Surrogate-model predictions

At the ML-predicted r2SCAN+rVV10 level, YSF(10-10) [P6_3/mmc] covered by LaPd3(100) [Pm-3m] (remark: this method failed a lab check: work of separation) shows an ideal work of separation of 0.93 J/m^2.

According to ML-predicted r2SCAN+rVV10, LiPd(10-10) [P-6m2] covered by Sn(100) [I4_1/amd] has an ideal work of separation of 2.54 J/m^2.